Estimates, from a fitted model

# ML-estimated elastic constant C44 [gigapascals]; ML-estimated Debye characteristic temperature [K]
Ti₄Ba₉W₂O₂₃ is 53 350
Cr₁.₈₆Ga₀.₁₄O₃ is 132 690
In2Sn2O7 is 83 470
Ge₂HoNi₂Zr is 73 360
Sr₆ZnSi₂O₃ is 35.9 320
NiSi₃ is 75 540
Ni₀.₉₁Cr₀.₀₉ is 139 460
Ti₂Al₂O₇ is 81 680